Properties predicted by machine learning for known or invented materials (not first-principles results)

* Y6MoO12 [R-3]: ML-r²SCAN α_V/3 at 300 K 9 ppm/°C